All results below come from a machine-learned surrogate that estimates what the named method would give; none is a calculation or measurement. Some random noise has been added.

[estimated r2SCAN meta-GGA] The interfacial segregation energy (energy at the preferred interface site, taking the semiconductor interior as zero) for one vanadium atom in an interstitial position at the interface between NiGe and SiGe(110) (remark: an idealized interface) is -2.0 eV.
Note on Cr (bcc) on Ge(100) with one W atom in an interstitial position at the interface (remark: an idealized interface): minimum segregation energy (interface minus semiconductor interior, at the most favourable site) with estimated r2SCAN meta-GGA is -3.90 eV.
We report the estimated HSE06 hybrid DFT binding energy (> 0 is attractive) for neutral defects for Ta on Ge's site next to interstitial Au in zinc-blende SiGe (F-43m, an ordered alloy) as 3.10 eV.
In the case of a single Ru interstitial at the plane of contact between YSe and Si(100) (remark: an idealized interface), the segregation energy per dopant atom from estimated r2SCAN meta-GGA is about -1.7 eV.
We consider a cluster of one Sb and three Be substituted next to a vacancy in diamond cubic Si (Fd-3m), for which the estimated HSE06 hybrid DFT vacancy-dopant cluster binding energy (amount by which the neutral cluster lies below all its isolated neutral parts) is 6.64 eV.
For the Rh(001)/Sc2O3(110) junction incorporating S at a coverage of 0.44 ML (remark: this method failed a lab check: a work of adhesion's change between two substrates), the relaxed adhesion energy (work per area to split the interface, minimized over which surface keeps the impurity) expected from estimated r²SCAN+rVV10 is 0.6 J m⁻².
